Machine-learning estimates for materials that may not exist:

[an ML model of the study of a defect (r2SCAN, against HSE06's band edges)] CsPd₂Te₃ [R3̄m], point defect Oᵢ (remark: further charges may be stable): mid-gap defect formation energy in the most favourable chemical-potential limit = 1.30 eV
[ML-r2SCAN with HSE06 band edges] Ba₄Ti₃O₁₀ [Fmm2], point defect V_Ti, in the growth environment that most promotes this defect (remark: further charges may be stable): defect formation energy E^f for a mid-gap Fermi level = 2.09 eV
[ML-r2SCAN with HSE06 band edges] cubic lutetium(III) oxide, point defect N_O, in the growth environment that most promotes this defect (remark: further charges may be stable): defect formation energy E^f for a mid-gap Fermi level = 1.77 eV
[an ML model of the study of a defect (r2SCAN, against HSE06's band edges)] La₃TaO₇ [Cmcm], point defect In_Ta (remark: further charges may be stable): mid-gap defect formation energy in the most favourable chemical-potential limit = -0.86 eV
[an ML model of the study of a defect (r2SCAN, against HSE06's band edges)] Sc₃IrO₆ [R3̄], point defect Cuᵢ (remark: further charges may be stable): mid-gap defect formation energy in the most favourable chemical-potential limit = 3.66 eV
[an ML model of the study of a defect (r2SCAN, against HSE06's band edges)] CdS [F-43m], interstitial Ag (remark: further charges may be stable): mid-gap defect formation energy in the most favourable chemical-potential limit = 0.74 eV
[ML-r2SCAN with HSE06 band edges] YZnPO [R-3m], Te on P's site, in the growth that favours it most (remark: further charges may be stable): defect formation energy E^f for a mid-gap Fermi level = 1.59 eV
[ML-r2SCAN+rVV10 with HSE06 band edges] K₆Sm₂TiCoSb₅ [Ia3̄], point defect Sm_K, in the growth environment that most promotes this defect (remark: further charges may be stable): defect formation energy E^f for a mid-gap Fermi level = 1.32 eV